Approximate values from a learned model for possibly hypothetical materials (not simulated directly)

rhombohedral Ni<sub>2</sub>Ga<sub>3</sub>Sb (R3m) by ML-DFT-r2SCAN -> incompressibility 111 GPa
La2SnGa (P21/m) by ML-DFT-r2SCAN -> incompressibility 56 GPa
tetragonal Ag<sub>4</sub>Cd<sub>3</sub>Zn (P4/mmm) by ML-DFT-r2SCAN -> incompressibility 90 GPa
orthorhombic RbP (P2<sub>1</sub>2<sub>1</sub>2<sub>1</sub>) by ML-r2SCAN+rVV10 -> incompressibility 20.6 GPa